# ML estimates for possibly hypothetical materials (not calculations)

- Zn4OF6 (P42/nmc): ML-r2SCAN+U (remark: without LO-TO splitting) top optical phonon 581 cm-1